Surrogate-model predictions

formula	symmetry	system	functional	defect-pair binding energy for Cu_i(+1) + Hf_i(+4) → Cu_i–Hf_i(+5) [eV]
monoclinic HfO2	P21/c	copper interstitial paired with interstitial hafnium	surrogate HSE06	-0.3